Values estimated by a neural network for known or invented materials (not calculations)

Q: What does ML-r2SCAN+rVV10 give for amorphous Si82B13Al5 oxynitride with 20% N (remark: a learned potential made the glass)?
A: The Young's modulus is 88 GPa.

Q: What does ML-r2SCAN+rVV10 give for amorphous Ta54Al30Bi10Hf6 oxide (remark: a learned potential made the glass)?
A: The Young's modulus is 98 GPa.

Task: estimate the ML-r2SCAN+rVV10 result for glassy Al0.67Y0.24Pb0.09O0.668N0.525 (remark: a learned potential made the glass).
Answer: Young's modulus 136 GPa

Task: estimate the ML-r2SCAN+rVV10 result for amorphous Si44La31Nb25 oxide (remark: a learned potential made the glass).
Answer: Young's modulus 70 GPa

Task: estimate the ML-r2SCAN+rVV10 result for glassy Si0.92B0.08O1.238N0.481 (remark: a learned potential made the glass).
Answer: Young's modulus 104 GPa

Task: estimate the ML-r2SCAN+rVV10 result for glassy (SiO2)0.674(TiO2)0.239(P2O5)0.087 (remark: a learned potential made the glass).
Answer: Young's modulus 62 GPa

Task: estimate the ML-DFT-r2SCAN result for amorphous Fe62P21B17 (remark: a learned potential made the glass; the modulus is about 15% above a fully relaxed glass's).
Answer: Young's modulus 167 GPa

Task: estimate the ML-r2SCAN+rVV10 result for glassy W0.61B0.3Mg0.09O1.235N0.757 (remark: a learned potential made the glass).
Answer: Young's modulus 90 GPa

Task: estimate the ML-r2SCAN+rVV10 result for glassy (SiO2)0.74(GeO2)0.26 (remark: a learned potential made the glass).
Answer: Young's modulus 61 GPa

Q: What does ML-r2SCAN+rVV10 give for amorphous Si91Zr9 oxynitride with 44% N (remark: a learned potential made the glass)?
A: The Young's modulus is 145 GPa.

Task: estimate the ML-r2SCAN+rVV10 result for glassy Al0.61Si0.39O0.812N0.588 (remark: a learned potential made the glass).
Answer: Young's modulus 178 GPa

Q: What does ML-r2SCAN+rVV10 give for glassy Ga4Ge8Te48Se40 (at.%) (remark: a learned potential made the glass)?
A: The Young's modulus is 17.9 GPa.

Task: estimate the ML-r2SCAN+rVV10 result for glassy (TiO2)0.889(Ta2O5)0.111 (remark: a learned potential made the glass).
Answer: Young's modulus 115 GPa

Task: estimate the ML-r2SCAN+rVV10 result for glassy Ag20Ge12Si23Te45 (at.%) (remark: a learned potential made the glass).
Answer: Young's modulus 36.1 GPa

Task: estimate the ML-r2SCAN+rVV10 result for glassy (HfO2)0.65(TiO2)0.25(SiO2)0.1 (remark: a learned potential made the glass).
Answer: Young's modulus 134 GPa

Task: estimate the ML-r2SCAN+rVV10 result for amorphous Y63Ti37 oxide (remark: a learned potential made the glass).
Answer: Young's modulus 118 GPa

Q: What does ML-r2SCAN+rVV10 give for amorphous Sb41Ge21Te38 (remark: a learned potential made the glass)?
A: The Young's modulus is 27.6 GPa.

Q: What does ML-r2SCAN+rVV10 give for glassy Sb11Te21Se68 (at.%) (remark: a learned potential made the glass)?
A: The Young's modulus is 16.0 GPa.

Task: estimate the ML-r2SCAN+rVV10 result for glassy (La2O3)0.295(SiO2)0.485(P2O5)0.22 (remark: a learned potential made the glass).
Answer: Young's modulus 64 GPa

Q: What does ML-r2SCAN+rVV10 give for glassy (SiO2)0.639(Y2O3)0.13(CaO)0.178(P2O5)0.053 (remark: a learned potential made the glass)?
A: The Young's modulus is 75 GPa.

Q: What does ML-r2SCAN+rVV10 give for amorphous Ge40Zn31Ni29 oxide (remark: a learned potential made the glass)?
A: The Young's modulus is 83 GPa.

Q: What does ML-r2SCAN+rVV10 give for glassy (SnO2)0.765(La2O3)0.136(Al2O3)0.099 (remark: a learned potential made the glass)?
A: The Young's modulus is 115 GPa.

Task: estimate the ML-r2SCAN+rVV10 result for glassy (La2O3)0.439(BaO)0.561 (remark: a learned potential made the glass).
Answer: Young's modulus 52.6 GPa

Q: What does ML-r2SCAN+rVV10 give for amorphous Pb44Si33Ga23 oxide (remark: a learned potential made the glass)?
A: The Young's modulus is 44.8 GPa.